Estimates, from a fitted model

Re: ML-estimated band gap of Ta3Tl2I9
It's 0.67 eV.